Estimates, from a fitted model

Each compound, then its ML-estimated formation enthalpy [eV/atom]
RbCs2ErBr6, -2.18
DySb2, -0.85
Re3P7, -0.47
K2CS3, -0.84
NaWS3, -0.85
MnRb2, 0.16
Ru2Nb, -0.15
monoclinic Pb2Nb2O7 (space group P21), -2.31